# Output of a DFT surrogate for possibly hypothetical materials (not first-principles results)

## amorphous arsenic-tellurium (8 at.% As and 92 at.% Te)
ML-r2SCAN+rVV10 results
remark: a learned potential made the glass
mass per unit volume: 5.70 g cm⁻³

## a-Ta17.1Ge8.2Ti5.2O69.5
ML-r2SCAN results
remark: a learned potential made the glass
ε_s: 15.1

## Mg3LaSb2 [P6/mmm, hexagonal]
ML-r2SCAN results
predicted band gap: 0.00 eV

## Sc2Na2TeI6 [C2/m, monoclinic]
ML-r2SCAN results
ΔE_f: -1.44 eV per atom

## Ba24UZr2HfO32 [P4/mmm]
ML-r2SCAN results
shear modulus of elasticity: 39.9 GPa

## Ga4InY4Li2 [C2/m, monoclinic], (311) slab
ML-r2SCAN results
workfunction: 3.64 eV

## Cu with Au in solid solution (900 K)
ML-r2SCAN results
free energy of grain boundary segregation: -0.32 eV

## Cu2P [Pnnm], neutral Cu vacancy, Cu-rich
ML-r2SCAN results
E_f: 0.34 eV